Predictions of a model fitted to DFT for possibly hypothetical materials (not simulated directly):

| compound | method | ideal work of separation (unrelaxed) [J m-2] |
|---|---|---|
| Cd(0001)–single-layer Bi2Se3 interface | ML-r2SCAN+rVV10 | 0.49 |
| TiN(110)–single-layer GaS interface | ML-r2SCAN+rVV10 | 1.87 |
| Sn(101)–single-layer GeSe interface | ML-r2SCAN+rVV10 | 0.51 |
| Pb(111)–single-layer PbI2 interface | ML-r2SCAN+rVV10 | 0.25 |
| Cu3Au(111)–single-layer antimonene interface | ML-r2SCAN+rVV10 | 1.13 |
| As(0001)–single-layer InSe interface | ML-r2SCAN+rVV10 | 0.23 |
| Ag(111)–single-layer PbI2 interface | ML-r2SCAN+rVV10 | 0.40 |
| CoSi2(111)–single-layer SnSe interface | ML-r2SCAN+rVV10 | 0.94 |